Bi5GaMn2Ca2 in P212121 was studied in ML-r2SCAN+rVV10, where its N(EF) equals 0.287 per eV per atom. Nb4AgZr in P4/mmm was studied in ML-r²SCAN, where its N(EF) equals 0.95 per eV per atom.